Formula	Symmetry	Method	Result
hexagonal Ba5(BO3)3Br	#174	ML-DFT-r2SCAN	electronic contribution to the dielectric constant 3.1
hexagonal rubidium magnesium hydride	#194	ML-DFT-r2SCAN	ε_elec from r2SCAN 3.3
monoclinic barium vanadium sulfide	#9	ML-DFT-r2SCAN	electronic contribution to the dielectric constant 7.4
rhombohedral SrGa2Br6	#146	ML-DFT-HSE06	electronic contribution to the dielectric constant 3.2